Neural-network predictions (not simulated directly):

Q: What does ML-r²SCAN give for a neutral Co vacancy in Ta2MoCo9 (P4/mmm) (Co-rich)?
A: The formation energy is 1.88 eV.

Task: estimate the ML-r²SCAN result for K2IrTeO6 (R3).
Answer: formation energy -1.33 eV/atom

Task: estimate the ML-r²SCAN+rVV10 result for Sr3GeI2 (C2/m).
Answer: predicted band gap 0.59 eV

Q: What does ML-r²SCAN+rVV10 give for cubic InTe(100) covered by tetragonal Mo2N(001) (remark: this method failed a lab check)?
A: The work of separation is 1.81 J/m².

Q: What does ML-r²SCAN+rVV10 give for SbPTeSe glass (atomic ratio Sb:P:Te:Se = 7:44:22:27) (remark: a learned potential made the glass)?
A: The formation energy is 0.07 eV/atom.

Q: What does ML-r²SCAN give for the CaRh2P2 (01-14) surface (P3221) (from the bulk band edges)?
A: The ionization potential is 4.39 eV.

Q: What does ML-r²SCAN give for Rb3NbF7 (Cm)?
A: The static dielectric constant is 7.0.

Q: What does ML-RPBE give for the ordered Mg0.25Zn0.75O (010) surface (Pmc21)?
A: The adsorption energy of H by RPBE is 0.33 eV.

Q: What does ML-HSE give for AsS glass (atomic ratio As:S = 22:78) (remark: a learned potential made the glass)?
A: The predicted gap without tail states is 2.89 eV.

Q: What does ML-r²SCAN give for the (10-10) surface of CsYHf2O6 (P-31m)?
A: The ionization potential is 5.11 eV.

Q: What does ML-r²SCAN+rVV10 give for Hf–Zr–Al–O glass (24.2 at.% Hf, 5.5 at.% Zr, 4.4 at.% Al and 65.9 at.% O) (remark: a learned potential made the glass)?
A: The formation energy is -3.67 eV/atom.

Task: estimate the ML-r²SCAN result for CaMg3GaAgPt2Au2 (I-4m2).
Answer: formation energy -0.65 eV/atom